Properties predicted by machine learning for known or invented materials (not calculations)

Calculations on BiCuZrTe4 (Pnma) with ML-r²SCAN+rVV10 yield a ΔEf of -0.52 eV/atom.

With ML-DFT-r2SCAN, we obtain for Hf2TiAgC (P4/mmm, no. 123) a ΔEf of -0.46 eV/atom.